ML-r2SCAN+rVV10 predicts that C₁₂H₁₆B₂Mg (space group P2₁/c) has a hole mass of 5.6 m_e. ML-r2SCAN+rVV10 predicts that Zn₃Ge₁₂Te₁₃Se₃ (space group R3̄m) has a hole mass of 0.257 m_e.